| Formula | Method | Remark | Work of separation per unit area [J/m2] |
|---|---|---|---|
| SrN₆(001) deposited on La₂Si₂O₇(011) | ML-r2SCAN+rVV10 | this method failed a lab check | 0.71 |
| RbCaF₃(110) deposited on NbO(100) | ML-r2SCAN+rVV10 | this method failed a lab check | 1.32 |